Output of a DFT surrogate:

β-Ga₁.₅In₀.₅O₃/β-AlGaO₃, coherently strained to (010)-oriented β-Al₁.₂₅Ga₀.₇₅O₃ was studied in an ML model of a dielectric-dependent hybrid+SOC (remark: this method failed a lab check), where its valence band offset of the first layer with respect to the second layer equals 0.14 eV. La₀.₅Y₀.₅Sc₀.₂₅In₀.₇₅O₃/Na₀.₅K₀.₅TaO₃, coherently strained to (001)-oriented Ca₀.₅Pb₀.₅HfO₃ was studied in an ML model of a dielectric-dependent hybrid+SOC (remark: this method failed a lab check), where its valence band offset of the first layer with respect to the second layer equals 0.04 eV.